amorphous Hf43Pb39Nb18 oxide | ML-r2SCAN+rVV10 (remark: a learned potential made the glass) | density (d): 8.0 g/cc
LiTlPtO₃ (space group #20) | ML-r2SCAN+rVV10 | compression modulus: 70 GPa
LiMgVO4 (space group Imma), (110) surface, from the bulk band edges | ML-HSE06 | ionisation energy: 7.9 eV
LuTlO₃ (space group #62), temperature: 300 K | ML-r2SCAN | k_L (no isotope scattering): 2.1 W m-1 K-1
(001) Y₆Rh₂Ga surface (space group #71) | ML-r2SCAN | DFT-r2SCAN COOH adsorption energy: -3.2 eV
CeNiIn (space group #189) | ML-r2SCAN | compression modulus: 82 GPa
(100) Cr₃PO₂ surface (space group #15) | ML-r2SCAN | work function Φ: 4.1 eV
glassy Si₀.₇₅La₀.₁₆Al₀.₀₉O₁.₈₇₅ | ML-r2SCAN+rVV10 (remark: a learned potential made the glass) | elastic modulus: 68 GPa
monolayer PtS2 on 1T-TaS2 | ML-r2SCAN+rVV10 with HSE06 band edges (remark: this method failed a lab check) | electron Schottky barrier: 1.0 eV
HoCdRhO₄ (space group #74) | ML-r2SCAN | optical dielectric constant: 5.4
Li₂CdGeO₄ (space group #31) | ML-r2SCAN | optical dielectric constant: 3.3
(331) Ca₂PtTe surface (space group #225) | ML-r2SCAN | surface energy σ: 0.5 J/m²
Re₃C in contact with amorphous ZrO₂ | ML-r2SCAN (remark: a learned potential made the glass) | unrelaxed W_sep: 2.3 J/m²
glassy Sn₀.₇₇Mg₀.₁₂B₀.₁₁O₁.₈₂₅ | ML-r2SCAN+rVV10 (remark: a learned potential made the glass) | elastic modulus: 124 GPa
Y2Zr2Te7 (space group P43212) | ML-r2SCAN | orientation-averaged linear expansion coefficient α(300 K): 13 ×10⁻⁶ K⁻¹
Ca₄Ga₆O₁₂(SO₄) (space group #82) | ML-r2SCAN | compression modulus: 80 GPa